Values estimated by a neural network:

ML-DFT (r2SCAN) run on Ca2IrPt3Si4 (No. 115) finished: elastic stiffness C44 = 70.0 GPa
ML-DFT (r2SCAN) run on InIrSn4 (I4/mcm) finished: elastic stiffness C44 = 27.3 GPa
ML-DFT (r2SCAN) run on BaCr2O4 (No. 88) finished: elastic stiffness C44 = 40.6 GPa
ML-r²SCAN+rVV10 run on CaHfTe2MoSe3 (No. 76) finished: elastic stiffness C44 = 15.0 GPa
ML-DFT (r2SCAN) run on Fr5Sn2 (No. 166) finished: elastic stiffness C44 = 5.4 GPa
ML-DFT (r2SCAN) run on HfTiO4 (P2/c) finished: elastic stiffness C44 = 81.6 GPa
ML-r²SCAN+rVV10 run on ordered InTe0.5S2.5 (No. 2) finished: elastic stiffness C44 = 14.9 GPa
ML-DFT (r2SCAN) run on WPd2Au2 (No. 12) finished: elastic stiffness C44 = 91.2 GPa